crystal, theory, remark, valence offset (film less substrate) [eV]
Cmc2₁ BaZnF₄(110)/Fd3̄m Si(100) junction, ML-r2SCAN+rVV10 with HSE06 band edges, -, -4.68
Fm3̄m NaI(100)/C2/m Zn₂V₂O₇(110) junction, ML-r2SCAN+rVV10 with HSE06 band edges, -, 1.95
Fd3̄m Si(100)/Ia3̄ Ho₂O₃(100) junction, ML-r2SCAN+rVV10 with HSE06 band edges, 4f levels left out, 3.33
"Fm3̄m SrF₂(111)/P6₃mc CdSe(112̄0) junction, coincidence cell 2", ML-r2SCAN+rVV10 with HSE06 band edges, -, -3.93
P63/mmc Zr2N2S(0001) on P2/c InTaO4(110), ML-r2SCAN+rVV10 with HSE06 band edges, -, 2.55
I4/mcm TlInSe2(100) on Fd-3m Si(100), ML-r2SCAN+rVV10 with HSE06 band edges, -, -0.30
Fdd2 Au2O3(110) on Fd-3m Gd2Ti2O7(100), ML-r2SCAN+rVV10 with HSE06 band edges, 4f levels left out, 0.62
Pnna GeAsSe(001)/Fm3̄m BaS(100) junction, ML-r2SCAN+rVV10 with HSE06 band edges, -, -0.68